Estimates for ideal, clean interfaces

1. Ti5Al2C3 (0001)/ZrB12 (110) interface: estimated r2SCAN+rVV10 ideal work of separation 5.5 J m-2
2. Th (100)/YH2 (111) interface: estimated r2SCAN+rVV10 ideal work of separation 1.6 J m-2
3. Pt (001) deposited on NiSi (111): estimated r2SCAN+rVV10 (remark: this method has passed no lab check, and failed one on pairs that react) ideal work of separation 4.4 J m-2
4. Ca (001) deposited on MoC (10−11): estimated r2SCAN+rVV10 (remark: this method has passed no lab check, and failed one on pairs that react) ideal work of separation 2.4 J m-2
5. P4/mmm NbRu(101) on P4/mmm K2PdCl4(111): estimated r2SCAN+rVV10 (remark: this method failed a lab check: work of separation) ideal work of separation 2 J m-2
6. NiAl (110)/CaZrO3 (001) interface: estimated r2SCAN+rVV10 (remark: this method failed a lab check: work of separation) ideal work of separation 1.4 J m-2
7. NiSi (011)/MgAu (100) interface: estimated r2SCAN+rVV10 ideal work of separation 2.5 J m-2
8. CuBr (111)A/rhombohedral Al2O3 (0001) interface: estimated r2SCAN+rVV10 ideal work of separation 0.8 J m-2
9. Pm-3m LaZn(110) on Ama2 Sr2GeSe4(010): estimated r2SCAN+rVV10 (remark: this method failed a lab check: work of separation) ideal work of separation 1.2 J m-2
10. V6C5 (0001)/TiGe2 (010) interface: estimated r2SCAN+rVV10 ideal work of separation 4 J m-2
11. Ru (10-10)/InI (010) interface: estimated r2SCAN+rVV10 (remark: this method failed a lab check: work of separation) ideal work of separation 1.7 J m-2
12. Al (001) deposited on N-terminated Ti3AlN (111): estimated r2SCAN+rVV10 (remark: this method has passed no lab check, and failed one on pairs that react) ideal work of separation 2.4 J m-2
13. FeNi3 (111)/PdCu3 (100) interface: estimated r2SCAN+rVV10 ideal work of separation 3.7 J m-2
14. P63/mmc MnBi(10-10) on Fm-3m LaSe(100): estimated r2SCAN+rVV10 ideal work of separation 1 J m-2
15. K2Se (110)/Sb2S3 (101) interface: estimated r2SCAN+rVV10 ideal work of separation 0.4 J m-2
16. BaAg2 (011)/BP (110) interface: estimated r2SCAN+rVV10 (remark: this method failed a lab check: work of separation) ideal work of separation 1.3 J m-2
17. ferroelectric orthorhombic HfO2 (210)/Ta2O5 (100) interface: estimated r2SCAN+rVV10 ideal work of separation 2.1 J m-2
18. NdGa2 (0001)/V3Sn (111) interface: estimated r2SCAN+rVV10 ideal work of separation 3.8 J m-2
19. Fe4N (111)/Ti2AlC (0001) interface: estimated r2SCAN+rVV10 ideal work of separation 5.2 J m-2
20. Pbcn W2C(101) on P63/mmc Mg(0001): estimated r2SCAN+rVV10 ideal work of separation 2.8 J m-2
21. ScAl3 (111)/Pt2Si (112) interface: estimated r2SCAN+rVV10 ideal work of separation 3.1 J m-2
22. TiAl3 (001)/NaInS2 (10-14) interface: estimated r2SCAN+rVV10 (remark: this method failed a lab check: work of separation) ideal work of separation 1.7 J m-2
23. NdCd (111)/NiSb2 (010) interface: estimated r2SCAN+rVV10 ideal work of separation 2.4 J m-2
24. ScB2 (11-20)/InPS4 (100) interface: estimated r2SCAN+rVV10 (remark: this method failed a lab check: work of separation) ideal work of separation 2 J m-2
25. hexagonal CdSe (0001)B/Bi2Te2S (0001) interface: estimated r2SCAN+rVV10 ideal work of separation 0.4 J m-2
26. MoN (11-20)/Si2N2O (100) interface: estimated r2SCAN+rVV10 (remark: this method failed a lab check: work of separation) ideal work of separation 3.2 J m-2
27. GaSb (110)/LiRhO2 (10-14) interface: estimated r2SCAN+rVV10 ideal work of separation 1 J m-2
28. Fd-3m ZrW2(100) on Pm-3m ThTe(100): estimated r2SCAN+rVV10 ideal work of separation 4.1 J m-2
29. Cu (110)/HfSi (210) interface: estimated r2SCAN+rVV10 ideal work of separation 2.8 J m-2
30. Ag (111) deposited on baddeleyite-structured HfO2 (−111): estimated r2SCAN+rVV10 (remark: this method failed a lab check: a work of adhesion's change between two substrates) ideal work of separation 0.8 J m-2
31. TiSe2 (0001)/SnO2 (101) interface: estimated r2SCAN+rVV10 (remark: this method failed a lab check: work of separation) ideal work of separation 0.3 J m-2
32. TaC (100)/CrO2 (100) interface: estimated r2SCAN+rVV10 ideal work of separation 2.3 J m-2